Surrogate-model predictions

According to ML-r2SCAN+rVV10, a CuAu(001)/V(100) stack has a work of separation of 4.86 J/m².
At the ML-r2SCAN+rVV10 level, a LiC(101)/CaGeN$_2$(110) stack shows a work of separation of 0.74 J/m².
At the ML-r2SCAN+rVV10 level, a hexagonal CdSe(0001)A/CaAgAs(10-10) stack shows a work of separation of 1.05 J/m².
According to ML-r2SCAN+rVV10, a Ni$_3$P(110)/Ti$_2$C(110) stack has a work of separation of 4.09 J/m².
At the ML-r2SCAN+rVV10 level, P-31m Ta2N(0001) on R-3m Ge4As2Te7(0001) (remark: this method failed a lab check: work of separation) shows a work of separation of 2.4 J/m².
At the ML-r2SCAN+rVV10 level, Pm-3m BaSnO3(100) on Pm-3m CsPbF3(100) shows a work of separation of 1.32 J/m².
At the ML-r2SCAN+rVV10 level, a Ni$_2$In$_3$(10-10)/Na(100) stack shows a work of separation of 1.43 J/m².
At the ML-r2SCAN+rVV10 level, P6/mmm NdGa2(10-11) on Cmcm DyCl3(010) (remark: this method failed a lab check: work of separation) shows a work of separation of 0.69 J/m².
At the ML-r2SCAN+rVV10 level, a Sn(100) coating on rock salt-type NaF(001) (remark: this method failed a lab check: a work of adhesion's change between two substrates) shows a work of separation of 0.25 J/m².
According to ML-r2SCAN+rVV10, a Sb$_2$Te$_3$(0001)/BaAgSb(0001) stack has a work of separation of 0.48 J/m².
According to ML-r2SCAN+rVV10, a CuPd(110) coating on monazite-type LaPO$_4$(001) (remark: this method failed a lab check: a work of adhesion's change between two substrates) has a work of separation of 0.89 J/m².
At the ML-r2SCAN+rVV10 level, a CoSi$_2$(111)/AlN(0001)A stack (remark: this method failed a lab check: work of separation) shows a work of separation of 3.58 J/m².